Machine-learning estimates, not calculations

CoAl(110) deposited on Nb$_2$C(01−12) was studied in ML-estimated r2SCAN+rVV10 (remark: this method has passed no lab check, and failed one on pairs that react), where its interfacial work of separation equals 3.33 J/m^2. a RuO$_2$(100)/Hf(0001) junction was studied in ML-estimated r2SCAN+rVV10, where its interfacial work of separation equals 6.52 J/m^2. Within ML-estimated r2SCAN+rVV10, a hexagonal Co(10-10)/Pt$_3$Ge$_2$(001) junction is found to have an interfacial work of separation of 2.77 J/m^2. Within ML-estimated r2SCAN+rVV10, P4/mbm Mo3B2(201) on Pm-3m NbO(100) is found to have an interfacial work of separation of 4.29 J/m^2. Within ML-estimated r2SCAN+rVV10, a TmMg(100)/Ti$_2$O(0001) junction is found to have an interfacial work of separation of 3.37 J/m^2. Within ML-estimated r2SCAN+rVV10, a Ta$_2$C(0001)/SnO(001) junction (remark: this method failed a lab check: work of separation) is found to have an interfacial work of separation of 1.77 J/m^2. a NbSi$_2$(10-10)/Co$_2$MnSi(110) junction was studied in ML-estimated r2SCAN+rVV10, where its interfacial work of separation equals 3.6 J/m^2. Within ML-estimated r2SCAN+rVV10, a Ni$_3$N(10-11)/Na$_3$OCl(100) junction (remark: this method failed a lab check: work of separation) is found to have an interfacial work of separation of 1.68 J/m^2.